Approximate values from a learned model for known or invented materials

| crystal | symmetry | system | functional | remark | result |
|---|---|---|---|---|---|
| C₂Nd₂Re | Pnma | - | ML-DFT-r2SCAN | - | modulus of rigidity (G) 62 GPa |
| Al₄Ga₃Na₃S₉Se₃ | P2₁/c | magnesium replacing aluminum, in the growth that favours it most | ML-r²SCAN with HSE06 band edges | further charges may be stable | E_form (E_F at midgap) 0.52 eV |
| a-Ti₀.₆Al₀.₄O₁.₅₄N₀.₁₇–GaN interface | - | - | ML-r²SCAN with hybrid band edges | a learned potential made the glass; this method failed a lab check | conduction band offset of Ti₀.₆Al₀.₄O₁.₅₄N₀.₁₇ with respect to GaN 0.88 eV |
| NbO₆Ti₃ | R3 | (10-11) slab | ML-DFT-r2SCAN | - | E_surf 1.37 J m-2 |
| K₂O(110)/BaMg₂P₂(0001) interface, lattice match 3 | - | - | ML-r²SCAN+rVV10 with HSE06 band edges | - | valence band offset of K₂O with respect to BaMg₂P₂ -1.48 eV |
| Al₉BaMn₂ | P6/mmm | - | ML-DFT-r2SCAN | - | K_0 70 GPa |
| BaMgSiO₄ (barium magnesium orthosilicate) | P6₃ | - | ML-r²SCAN+U and HSE06 | - | high-frequency dielectric constant 2.71 |
| F₈Rb₂Ti | C2/m | - | ML-DFT-r2SCAN | - | conduction-band effective mass 25.8 m₀ |